Task: estimate the ML-r2SCAN result for V4Zn10Ga2C2SN6 (P4mm, No. 99).
Answer: shear modulus 76 GPa

Q: What does ML-r²SCAN+rVV10 give for Ru3Pt7 (R3m, No. 160)?
A: The shear modulus is 105 GPa.

Task: estimate the ML-r2SCAN result for Cd2In4SiP4S4 (P2_1/c, No. 14).
Answer: shear modulus 22.5 GPa

Task: estimate the ML-r2SCAN result for TiTa4O5 (P4/mmm, No. 123).
Answer: shear modulus 173 GPa

Task: estimate the ML-r2SCAN result for Na3Y(BO3)2 (P2_1/c, No. 14).
Answer: shear modulus 32.2 GPa

Task: estimate the ML-r²SCAN+rVV10 result for Ra2Sr2O(O2)3 (Pmma, No. 51).
Answer: shear modulus 41.1 GPa

Task: estimate the ML-r2SCAN result for Zr6Mo5Ir (Immm, No. 71).
Answer: shear modulus 46.8 GPa

Task: estimate the ML-r2SCAN result for WAlB4 (P6/mmm, No. 191).
Answer: shear modulus 167 GPa